These calculated values have been blurred a little, so none is exact

crystal & system & method & remark & result \\
\hline
monoclinic HfO2 & first-neighbour pair formed by Sn occupying one Hf site and S occupying one O site & approximate HSE06 & a level of S_O–Sn_Hf may be missing & charge-conserving binding energy for S_O(0) + Sn_Hf(0) → S_O–Sn_Hf(0) 0.8 eV \\
alpha-quartz SiO2 & C_O-Mg_Si complex & approximate HSE06 & C_O–Mg_Si(-3) may not be converged & -2/-3 level relative to the VBM 6.03 eV \\
wurtzite GaN & complex of P replacing a N atom and a Sn_Ga substitution & approximate HSE06 & - & binding energy when E_F lies at the conduction band's bottom -0.1 eV \\
hexagonal La2O3 & 1NN complex of substitutional Hf on the La site with the La monovacancy & approximate HSE06 & - & fixed-charge binding energy (q = -2) 0.63 eV \\
corundum (Al2O3) & Ga on Al's site next to interstitial Cu & approximate HSE06 & the host may rearrange around Ga_Al–Cu_i(-1) & transition level above valence band (+1/-1) 6.38 eV \\